Predictions of a model fitted to DFT

[ML-HSE06 + SOC] junction between GaAs and In₀.₁₂₅Al₀.₈₇₅As₀.₁₂₅P₀.₈₇₅ on GaAs(001) (remark: this method failed a lab check): conduction band step from the first layer to the second layer = -0.2 eV
[ML-HSE06 + SOC] junction between Ga₀.₂₅In₀.₇₅As and GaSb₀.₆₈₇₅As₀.₃₁₂₅ on InAs(110) (remark: this method failed a lab check): conduction band step from the first layer to the second layer = 0.5 eV
[ML-HSE06 + SOC] junction between GaAs and AlP₀.₇₅As₀.₂₅ on AlAs(001) (remark: this method failed a lab check): conduction band step from the first layer to the second layer = -0.2 eV
[ML-HSE06 + SOC] junction between In₀.₃₁₂₅Ga₀.₆₈₇₅As₀.₂₅P₀.₇₅ and In₀.₃₁₂₅Al₀.₆₈₇₅As₀.₅P₀.₅ on GaAs(001) (remark: this method failed a lab check): conduction band step from the first layer to the second layer = 0.0 eV
[ML-HSE06 + SOC] Al0.0625Ga0.9375As0.5625Sb0.4375/Al0.5Ga0.5As0.75P0.25 on AlAs0.75Sb0.25(001) (remark: this method failed a lab check): conduction band step from the first layer to the second layer = 0.1 eV
[ML-HSE06 + SOC] junction between In₀.₁₈₇₅Al₀.₀₆₂₅Ga₀.₇₅As and Al₀.₂₅Ga₀.₇₅As₀.₃₇₅P₀.₆₂₅ on InP(110) (remark: this method failed a lab check): conduction band step from the first layer to the second layer = 0.3 eV
[ML-HSE06 + SOC] junction between ZnSe₀.₈₁₂₅S₀.₁₈₇₅ and Zn₀.₅₆₂₅Cd₀.₁₈₇₅Mg₀.₂₅S₀.₆₂₅Se₀.₃₇₅ on ZnS₀.₁₈₇₅Se₀.₈₁₂₅(110) (remark: this method failed a lab check): conduction band step from the first layer to the second layer = -0.1 eV
[ML-HSE06 + SOC] junction between Ge₀.₉₀₆₂₅Si₀.₀₉₃₇₅ and CdS on GaAs(110) (remark: this method failed a lab check): conduction band step from the first layer to the second layer = -0.5 eV